Properties predicted by machine learning (not simulated directly).

We ran ML-DFT (r2SCAN) on HfY₂CaO₆ [R3] and found that its conduction-band effective mass is 0.62 m_0.

We ran ML-DFT (r2SCAN) on HgCsRbF₆ [P3m1] and found that its conduction-band effective mass is 14.0 m_0.

When Lu₂CaSr₃Sb₂S₁₂ [I-4m2] is calculated with ML-r2SCAN+U, the conduction-band effective mass is 0.53 m_0.

When C₅H₄BrNO₃ [Pna2₁] is calculated with ML-r2SCAN+rVV10, the conduction-band effective mass is 6.3 m_0.